Surrogate-model predictions for known or invented materials:

Crystal & Space group & Method & Poisson's ratio \\
\hline
LaMgPt4Ga2 & R-3m & ML-DFT (r2SCAN) & 0.350 \\